At the ML-r²SCAN level, CaGeWO6 in Pna21 shows a compression modulus of 160 GPa.

At the ML-r2SCAN+rVV10 level, rhombohedral Fe4Ni2Ge3 in R-3m, No. 166 shows a compression modulus of 162 GPa.

According to ML-r2SCAN+U, orthorhombic ZnMnGeO4 in Cmcm, No. 63 has a compression modulus of 141 GPa.

According to ML-r2SCAN+rVV10, monoclinic BaLaThCu3Bi4 in Cc, No. 9 has a compression modulus of 66 GPa.

At the ML-r²SCAN level, tetragonal SrLaRh5As2 in P4/mmm, No. 123 shows a compression modulus of 115 GPa.

At the ML-r²SCAN level, rhombohedral Fe4As6Se3 in R3m, No. 160 shows a compression modulus of 102 GPa.

At the ML-r²SCAN level, Sr5ZrN4F2 in Amm2 shows a compression modulus of 69 GPa.

At the ML-r²SCAN level, hexagonal CaCo3Ni2 in P6/mmm, No. 191 shows a compression modulus of 130 GPa.

According to ML-r2SCAN+rVV10, Y4GeSbSe2 in P2/m has a compression modulus of 74 GPa.

At the ML-r²SCAN level, rhombohedral ZrTa2W3Re4 in R-3m, No. 166 shows a compression modulus of 293 GPa.

According to ML-r²SCAN, tetragonal Ge4CuZn in P4/mcc, No. 124 has a compression modulus of 79 GPa.

At the ML-r²SCAN level, Zr2AlGe2 in P4/mbm shows a compression modulus of 122 GPa.

At the ML-r²SCAN level, tetragonal RuTaO4 in I4_1md, No. 109 shows a compression modulus of 261 GPa.

At the ML-GGA-PBEsol level, cubic NiIn3 in Pm-3m, No. 221 shows a compression modulus of 76 GPa.

At the ML-GGA-PBEsol level, tetragonal SrLaPt2 in P4/mmm, No. 123 shows a compression modulus of 78 GPa.

According to ML-r²SCAN, monoclinic Hf4PTe5 in C2/m, No. 12 has a compression modulus of 55 GPa.